Surrogate-model predictions

MoSi2(001) deposited on TiRu(111) by ML-predicted r²SCAN+rVV10 => interfacial work of separation 4.95 J m⁻²
hexagonal Co(0001) deposited on Cs(100) by ML-predicted r²SCAN+rVV10 => interfacial work of separation 1.06 J m⁻²
AgAlSe2(101) deposited on CuFeO2(01-12) by ML-predicted r²SCAN+rVV10 => interfacial work of separation 1.26 J m⁻²
Au(001) on LaPO4(010) (monazite structure) by ML-predicted r²SCAN+rVV10 (remark: this method failed a lab check: a work of adhesion's change between two substrates) => interfacial work of separation 0.55 J m⁻²
Ag5SbS4(110) deposited on cubic C(111) by ML-predicted r²SCAN+rVV10 => interfacial work of separation 1.99 J m⁻²
Cu(100) deposited on NbIr(101) by ML-predicted r²SCAN+rVV10 => interfacial work of separation 3.87 J m⁻²
IrF3(0001) deposited on KLaTe2(0001) by ML-predicted r²SCAN+rVV10 => interfacial work of separation 1.14 J m⁻²
Ta-terminated ε-TaN-structured TaN(0001) with a Pb(001) overlayer by ML-predicted r²SCAN+rVV10 (remark: this method has passed no lab check, and failed one on pairs that react) => interfacial work of separation 3.02 J m⁻²
RuAl(111) deposited on YScO3(110) by ML-predicted r²SCAN+rVV10 (remark: this method failed a lab check: work of separation) => interfacial work of separation 1.81 J m⁻²
hexagonal NbN(10-10) deposited on NaRhO2(0001) by ML-predicted r²SCAN+rVV10 (remark: this method failed a lab check: work of separation) => interfacial work of separation 0.99 J m⁻²
WO3(001) with a Zr(0001) overlayer by ML-predicted r²SCAN+rVV10 (remark: this method failed a lab check: a work of adhesion's change between two substrates) => interfacial work of separation 3.44 J m⁻²
As(0001) deposited on Ba5Nb4O15(0001) by ML-predicted r²SCAN+rVV10 (remark: this method failed a lab check: work of separation) => interfacial work of separation 0.34 J m⁻²
Ni(111) deposited on SnF3(100) by ML-predicted r²SCAN+rVV10 (remark: this method failed a lab check: work of separation) => interfacial work of separation 0.5 J m⁻²
TaMoN(001) deposited on FeAl3Si2(100) by ML-predicted r²SCAN+rVV10 => interfacial work of separation 1.54 J m⁻²
TiO2(101) [I41/amd] deposited on ZnSe2(110) by ML-predicted r²SCAN+rVV10 => interfacial work of separation 0.31 J m⁻²
Zn2SnO4(001) [spinel (100)] deposited on GaSb(100) by ML-predicted r²SCAN+rVV10 => interfacial work of separation 1.51 J m⁻²
P6322 Ni3N(10-11) on Fm-3m InTe(111) by ML-predicted r²SCAN+rVV10 => interfacial work of separation 2.47 J m⁻²
Mo2N(101) deposited on Ta2GaC(0001) by ML-predicted r²SCAN+rVV10 => interfacial work of separation 4.83 J m⁻²
Nb2Se9(001) deposited on cubic CdS(100) by ML-predicted r²SCAN+rVV10 => interfacial work of separation 0.26 J m⁻²
Zr3Te(101) deposited on TaS2(0001) by ML-predicted r²SCAN+rVV10 => interfacial work of separation 2.19 J m⁻²
Pm-3m ScPt(110) on Pm-3m Cu3Au(110) by ML-predicted r²SCAN+rVV10 => interfacial work of separation 2.88 J m⁻²
Ir2P(111) deposited on Al(111) by ML-predicted r²SCAN+rVV10 => interfacial work of separation 3.73 J m⁻²
SrO(100) deposited on IrP3(100) by ML-predicted r²SCAN+rVV10 => interfacial work of separation 0.94 J m⁻²
Pm-3m TbHg(100) on Fm-3m TiN(100) by ML-predicted r²SCAN+rVV10 => interfacial work of separation 2.11 J m⁻²